# Properties predicted by machine learning for known or invented materials (not first-principles results)

## LuMnTl$_{2}$F$_{11}$ in C2/c
ML-r2SCAN shifted to the HSE06 gap results
absorption threshold for vertical transitions at α = 1 μm⁻¹: 2.68 eV

## C10H10N2TiSe8 in P21/c
ML-r2SCAN+rVV10 shifted to the HSE06 gap results
absorption threshold for vertical transitions at α = 1 μm⁻¹: 1.52 eV

## BaTlAgSe3 in P-1
ML-r2SCAN+rVV10 shifted to the HSE06 gap results
absorption threshold for vertical transitions at α = 1 μm⁻¹: 1.22 eV

## Zn$_{4}$CrN$_{4}$S in I-4
ML-r2SCAN+rVV10 shifted to the HSE06 gap results
absorption threshold for vertical transitions at α = 1 μm⁻¹: 2.06 eV

## CsNa$_{3}$Cd$_{4}$S$_{6}$ in I-4m2
ML-r2SCAN+rVV10 shifted to the HSE06 gap results
absorption threshold for vertical transitions at α = 1 μm⁻¹: 2.54 eV

## KAg$_{4}$F$_{7}$ in Cm
ML-r2SCAN shifted to the HSE06 gap results
absorption threshold for vertical transitions at α = 1 μm⁻¹: 1.96 eV

## Mg$_{2}$Cd$_{3}$S$_{5}$ in I-4m2
ML-r2SCAN+rVV10 shifted to the HSE06 gap results
absorption threshold for vertical transitions at α = 1 μm⁻¹: 2.95 eV

## Ho$_{3}$GaO$_{6}$ in Cmc2$_{1}$
ML-r2SCAN shifted to the HSE06 gap results
absorption threshold for vertical transitions at α = 1 μm⁻¹: 5.60 eV

## Li$_{2}$PtBr$_{6}$ in P-31m
ML-r2SCAN shifted to the HSE06 gap + spin-orbit coupling results
absorption threshold for vertical transitions at α = 1 μm⁻¹: 2.64 eV

## CdScF$_{5}$ in C2/c
ML-r2SCAN shifted to the HSE06 gap results
absorption threshold for vertical transitions at α = 1 μm⁻¹: 7.86 eV

## NaAg$_{3}$Ge$_{2}$O$_{6}$ in R-3
ML-r2SCAN shifted to the HSE06 gap results
absorption threshold for vertical transitions at α = 1 μm⁻¹: 2.96 eV

## K$_{2}$Zn$_{5}$As$_{4}$ in Cmcm
ML-r2SCAN shifted to the HSE06 gap results
absorption threshold for vertical transitions at α = 1 μm⁻¹: 1.29 eV

## NaAgI$_{2}$ in P3m1
ML-r2SCAN+rVV10 shifted to the HSE06 gap results
absorption threshold for vertical transitions at α = 1 μm⁻¹: 3.18 eV

## FrBeH$_{3}$ in Pm-3m
ML-r2SCAN shifted to the HSE06 gap results
absorption threshold for vertical transitions at α = 1 μm⁻¹: 4.66 eV

## NdAl(BO3)2 in R-3
ML-r2SCAN shifted to the HSE06 gap results
absorption threshold for vertical transitions at α = 1 μm⁻¹: 7.28 eV

## HfVNpO$_{5}$ in P-1
ML-r2SCAN+U shifted to the HSE06 gap results
absorption threshold for vertical transitions at α = 1 μm⁻¹: 2.17 eV

## Ca$_{4}$Mg$_{6}$Zn$_{2}$Rh$_{3}$F$_{40}$ in I-4
ML-r2SCAN shifted to the HSE06 gap results
absorption threshold for vertical transitions at α = 1 μm⁻¹: 1.68 eV

## Cs$_{2}$Ca$_{2}$UO$_{6}$ in C2/m
ML-r2SCAN shifted to the HSE06 gap results
absorption threshold for vertical transitions at α = 1 μm⁻¹: 4.75 eV

## Y3Lu5Sc2O15 in P42/m
ML-r2SCAN shifted to the HSE06 gap + spin-orbit coupling results
absorption threshold for vertical transitions at α = 1 μm⁻¹: 5.49 eV

## Nb2Pd3Se8 in Pbam
ML-r2SCAN shifted to the HSE06 gap results
absorption threshold for vertical transitions at α = 1 μm⁻¹: 1.20 eV

## Mg$_{2}$(Se$_{2}$O$_{5}$)(SeO$_{3}$) in P-1
ML-r2SCAN shifted to the HSE06 gap results
absorption threshold for vertical transitions at α = 1 μm⁻¹: 5.20 eV

## K2SnCl6 in Fm-3m
ML-r2SCAN+rVV10 shifted to the HSE06 gap results
absorption threshold for vertical transitions at α = 1 μm⁻¹: 4.30 eV

## Li$_{4}$GaAsO$_{6}$ in C2
ML-r2SCAN shifted to the HSE06 gap results
absorption threshold for vertical transitions at α = 1 μm⁻¹: 6.14 eV

## Y$_{7}$ScTi$_{6}$O$_{24}$ in P1
ML-r2SCAN shifted to the HSE06 gap + spin-orbit coupling results
absorption threshold for vertical transitions at α = 1 μm⁻¹: 4.44 eV

## C$_{12}$Tl$_{8}$As$_{4}$O$_{9}$ in P-1
ML-r2SCAN+rVV10 shifted to the HSE06 gap results
absorption threshold for vertical transitions at α = 1 μm⁻¹: 2.38 eV

## Na2OsF7 in Fd-3m
ML-r2SCAN+rVV10 shifted to the HSE06 gap results
absorption threshold for vertical transitions at α = 1 μm⁻¹: 4.10 eV

## Si$_{17}$H$_{13}$NO$_{3}$ in P-1
ML-r2SCAN+rVV10 shifted to the HSE06 gap results
absorption threshold for vertical transitions at α = 1 μm⁻¹: 2.48 eV

## Fr$_{2}$Ge$_{2}$Se$_{5}$ in C2/c
ML-r2SCAN+rVV10 shifted to the HSE06 gap results
absorption threshold for vertical transitions at α = 1 μm⁻¹: 2.80 eV

## AgBi$_{2}$S$_{3}$F in P2$_{1}$/m
ML-r2SCAN shifted to the HSE06 gap results
absorption threshold for vertical transitions at α = 1 μm⁻¹: 2.03 eV

## RbMnCrF$_{6}$ in P-31c
ML-r2SCAN+U shifted to the HSE06 gap results
absorption threshold for vertical transitions at α = 1 μm⁻¹: 5.04 eV

## Fr$_{2}$HfF$_{6}$ in C2/m
ML-r2SCAN+rVV10 shifted to the HSE06 gap results
absorption threshold for vertical transitions at α = 1 μm⁻¹: 8.65 eV

## NaAgAu$_{2}$Ti$_{2}$O$_{6}$ in Cmcm
ML-r2SCAN shifted to the HSE06 gap + spin-orbit coupling results
absorption threshold for vertical transitions at α = 1 μm⁻¹: 2.02 eV